ML-r2SCAN gives TlHP2O7 (P21/c) a predicted energy gap of 2.76 eV. ML-r2SCAN gives Zr4Na4TeO11 (I4/m, No. 87) a predicted energy gap of 1.94 eV. ML-r2SCAN predicts that TlAg6Bi11N (Fmm2, No. 42) has a predicted energy gap of 0.00 eV. ML-r2SCAN predicts that Ta3Ni7Sb2 (P-4m2) has a predicted energy gap of 0.00 eV. ML-r2SCAN gives LuK3Si2O7 (P6_3/mcm, No. 193) a predicted energy gap of 4.21 eV. ML-r2SCAN gives Sc2AuN (Cmcm) a predicted energy gap of 0.00 eV. ML-r2SCAN+rVV10 predicts that CdLiCl3 (Pnma, No. 62) has a predicted energy gap of 4.36 eV. ML-r2SCAN+rVV10 predicts that Rh6Mn3Li7Cl28 (P-1, No. 2) has a predicted energy gap of 1.12 eV. ML-r2SCAN gives NaBeN (Cmce) a predicted energy gap of 1.81 eV. ML-r2SCAN+rVV10 gives Sc2Te2S (C2/c, No. 15) a predicted energy gap of 0.47 eV. ML-r2SCAN predicts that AgO2 (Pnnm) has a predicted energy gap of 0.00 eV. ML-r2SCAN predicts that YInB2 (Amm2, No. 38) has a predicted energy gap of 0.00 eV. ML-r2SCAN predicts that Zn3Rh4Ti (I4/mmm, No. 139) has a predicted energy gap of 0.00 eV. ML-r2SCAN+rVV10 predicts that Rb3ZnCd2Ag3Se6 (P1) has a predicted energy gap of 1.35 eV. ML-r2SCAN predicts that Bi3Y7Te8 (Pma2, No. 28) has a predicted energy gap of 0.00 eV. ML-r2SCAN gives Cu3MnRe2Ti3 (I4mm, No. 107) a predicted energy gap of 0.00 eV. ML-r2SCAN gives Ga2PtGeS4 (P1, No. 1) a predicted energy gap of 1.41 eV. ML-r2SCAN+rVV10 predicts that C12H14CaN2O8 (C2/m) has a predicted energy gap of 3.12 eV. ML-r2SCAN gives PtLaSi3 (I4mm, No. 107) a predicted energy gap of 0.00 eV. ML-r2SCAN+U predicts that Mn2Co2CaO8 (Imm2, No. 44) has a predicted energy gap of 1.79 eV. ML-r2SCAN+U gives Cr2ScRbO8 (P-3m1, No. 164) a predicted energy gap of 2.73 eV. ML-r2SCAN+U predicts that OsFeBi2O8 (R3m, No. 160) has a predicted energy gap of 0.00 eV. ML-r2SCAN+U gives Ti2NiO6 (P2_12_12_1, No. 19) a predicted energy gap of 1.19 eV. ML-r2SCAN predicts that AlNi15Nb4 (P2_12_12_1, No. 19) has a predicted energy gap of 0.00 eV.